# Predictions of a model fitted to DFT for known or invented materials (not simulated directly)

According to ML-r2SCAN meta-GGA, amorphous Si64Ca36 oxide (remark: a learned potential made the glass) has a static dielectric constant of 7.2.

At the ML-RPBE level, the (210) surface plane of tetragonal Mg3Ru2 intermetallic in P4/mbm shows an adsorption energy of O by RPBE of -1.5 eV.

According to ML-r²SCAN with hybrid band edges, the amorphous SiN0.8O0.8/GaAs heterojunction (remark: a learned potential made the glass; this method failed a lab check) has an electron barrier of 3.0 eV.

At the ML-r²SCAN+rVV10 level, Cr(110) on W2B(101) (CuAl2 structure) (remark: this method failed a lab check) shows a work of separation of 4.8 J/m².

At the ML-r2SCAN meta-GGA level, Mg25Al2O28 in C2/m (at 300 K) shows an isotopically pure lattice thermal conductivity of 25 W/(m K).

According to ML-r²SCAN+rVV10 with HSE06 band edges, the TaSe2/single-layer Bi2Te3 contact (remark: this method failed a lab check) has an electron barrier of 0.3 eV.

According to ML-r²SCAN+U, a neutral oxygen monovacancy in rhombohedral Zn3MnFe8O16 (zinc manganese iron oxide) in R3m (O-rich conditions) has a formation energy of 4.1 eV.

According to ML-r²SCAN+rVV10, melt-quenched amorphous silver-niobium-sulfur (41 at.% Ag, 34 at.% Nb and 25 at.% S) (remark: a learned potential made the glass) has a density of 7.9 g/cm³.

At the ML-HSE06 hybrid DFT level, monoclinic barium calcium carbonate (BaCa(CO3)2) in C2/c shows an estimated band gap of 6.5 eV.

At the ML-r²SCAN+rVV10 level, amorphous B94Al6 oxynitride with 42% N (remark: a learned potential made the glass) shows a formation energy of -1.8 eV/atom.

According to ML-r2SCAN meta-GGA, melt-quenched amorphous germanium-phosphorus-tellurium-selenium (10 at.% Ge, 18 at.% P, 34 at.% Te and 38 at.% Se) (remark: a learned potential made the glass) has a static dielectric constant of 16.

At the ML-r²SCAN+rVV10 with HSE06 band edges level, YNiSb(110) grown on PbTe(110) shows a valence offset (film less substrate) of 0.7 eV.

At the ML-HSE06+SOC level, a Ga0.5625Al0.4375As/ZnSe heterostructure on GaAs(001) (remark: this method failed a lab check) shows a hole barrier from the first layer into the second of 0.7 eV.

At the ML-r2SCAN meta-GGA level, HfAl3 on AlGaAs2(001) shows an interface energy of 0.9 J/m².

At the ML-r²SCAN, quasi-harmonic to first order level, orthorhombic In4Ir5Si in Pmm2 shows a mean linear thermal expansion at 300 K by r2SCAN of 9 10⁻⁶/K.

According to ML-r2SCAN meta-GGA, an Ag3In/AlSb(110) Schottky contact has an interface energy of 0.6 J/m².

At the ML-HSE06+SOC level, Cd0.1875Mg0.8125Te/InSb on CdTe(001) (remark: this method failed a lab check) shows an electron barrier from the first layer into the second of -1.2 eV.

According to ML-r2SCAN meta-GGA, Ti3GeO8 in Cmmm has a formation energy of -2.9 eV/atom.

At the ML model of a dielectric-dependent hybrid+SOC level, an Ag0.5K0.5NbO3/KNb0.5Ta0.5O3 heterostructure on BiLuO3(001) (remark: this method failed a lab check) shows an electron barrier from the first layer into the second of 0.2 eV.

According to ML-r2SCAN meta-GGA, the (10-1) surface plane of monoclinic Ca2H8O8Pt in P21/c (from the bulk band edges) has an ionization energy of 5.4 eV.

According to ML-r2SCAN meta-GGA, hexagonal Ba2Ni3Ga intermetallic in P63/mmc has an estimated band gap of 0.0 eV.

According to ML-PBEsol+SOC, Pd8RhAuSe2 in P-3m1 has a phonon-limited resistivity at 300 K of 48 μΩ cm.

At the ML-r2SCAN meta-GGA level, tetragonal MgZr4Pt5 intermetallic in P4/mmm shows a formation energy of -1.0 eV/atom.

According to ML-r²SCAN+rVV10, the VS2/single-layer ZrSe3 contact has a unrelaxed work of separation of 0.3 J/m².

According to ML-r2SCAN meta-GGA, melt-quenched amorphous Si-La-Ti-O (cation ratio Si:La:Ti = 47:37:16) (remark: a learned potential made the glass) has an estimated gap with tail states of 3.5 eV.

At the ML-r²SCAN+rVV10 level, melt-quenched amorphous arsenic-tellurium-selenium (33 at.% As, 35 at.% Te and 32 at.% Se) (remark: a learned potential made the glass) shows a Young's modulus of 17 GPa.

At the ML-r²SCAN+rVV10 level, melt-quenched amorphous Hf-Sr-O (cation ratio Hf:Sr = 65:35) (remark: a learned potential made the glass) shows a density of 7.5 g/cm³.

According to ML-r2SCAN meta-GGA, orthorhombic AgZr15N8 (silver zirconium nitride) in Imm2 has a formation energy of -1.3 eV/atom.

At the ML-r²SCAN+rVV10 level, orthorhombic Ba2YLuTe5 (barium yttrium lutetium telluride) in Cmc21 (remark: without LO-TO splitting) shows a highest zone-center phonon frequency of 189 cm-1.

According to ML-r²SCAN+rVV10 with HSE06 band edges, NdRhO3(100) grown on GaAs(110), coincidence cell 2 (remark: 4f levels left out) has a valence offset (film less substrate) of -1.0 eV.

At the ML-r²SCAN+rVV10 level, BaSrMg2Sb2O in I4mm shows a formation energy of -1.6 eV/atom.

At the ML-HSEsol level, triclinic PbIn3Be8Te12 (lead indium beryllium telluride) in P1 shows a formation energy of -0.4 eV/atom.